Estimated by a model fitted to DFT

compound & functional & remark & work of separation [J/m²] \\
\hline
Pmmn Cu3Al(100) on P6/mmm ThIr5(11-21) & surrogate r2SCAN+rVV10 & - & 4.08 \\
TiN(001) on a Ta$_2$Si(101) substrate & surrogate r2SCAN+rVV10 & this method has passed no lab check, and failed one on pairs that react & 3.01 \\